# Machine-learning estimates for possibly hypothetical materials (not calculations)

Within ML-r2SCAN, Ni$_{14}$VMg (P4/mmm, #123) is found to have a plasma frequency of 3.28 eV.
In$_{2}$ZnPt$_{2}$ (Immm, #71) was studied in ML-r2SCAN, where its plasma frequency equals 6.96 eV.
Within ML-r2SCAN, Zr5RhZn4 (P4/mmm) is found to have an energy of formation of -0.40 eV/atom.
Mg$_{3}$Se$_{2}$S (P3m1, #156) was studied in ML-HSE06, where its estimated band gap equals 3.67 eV.
The (100) facet of BaSrZnP2 (barium strontium zinc phosphide) (Cmc2_1, #36) (from the bulk band edges) was studied in ML-r²SCAN+rVV10, where its ionization energy equals 3.52 eV.
an AlP$_{0.1875}$As$_{0.8125}$/MgSe heterostructure, pseudomorphic on InP(001) was studied in ML-HSE06 + spin-orbit coupling (remark: this method failed a lab check), where its hole barrier from the first layer into the second equals 1.55 eV.
Pt$_{32}$Ag$_{4}$Ca$_{3}$Cs$_{9}$ (R3m, #160) was studied in ML-r2SCAN, where its bulk modulus equals 86 GPa.
Within ML-r2SCAN, an amorphous SiO$_{2}$–HfO$_{2}$ dielectric stack incorporating a layer of Nb–Zr–O with cation fractions of 75% Nb and 25% Zr (remark: a learned potential made the glass; this method failed a lab check; the HfO2 is largely crystalline) is found to have a threshold shift of -0.163 V.